ML-DFT (r2SCAN) predicts that tetragonal Ba₂MgMn₃Zn₂Si₂ (P4̄m2) has a ρ0λ product of 42.9 ×10⁻¹⁶ Ω m².
ML-DFT (r2SCAN) predicts that Y6Ru5Ni (Immm) has a ρ0λ product of 12.1 ×10⁻¹⁶ Ω m².
ML-DFT (r2SCAN) predicts that Sc2NiAlB8 (P6/mmm) has a ρ0λ product of 20.6 ×10⁻¹⁶ Ω m².
ML-r2SCAN+rVV10 gives monoclinic MnLa₂ScBi₄ (P2/m) a ρ0λ product of 44.9 ×10⁻¹⁶ Ω m².
ML-DFT (r2SCAN) gives tetragonal BiRhCuGa₂ (P4/nmm) a ρ0λ product of 12.7 ×10⁻¹⁶ Ω m².
ML-DFT (r2SCAN) gives tetragonal PtIn₈ (I4/mmm) a ρ0λ product of 10.6 ×10⁻¹⁶ Ω m².
ML-DFT (r2SCAN) gives tetragonal Rb₂Mg₂Sn₂Pd₂Au (I4̄2m) a ρ0λ product of 21.9 ×10⁻¹⁶ Ω m².
ML-DFT (r2SCAN) predicts that orthorhombic ScTi₅B₉Rh₃ (Cmcm) has a ρ0λ product of 22.4 ×10⁻¹⁶ Ω m².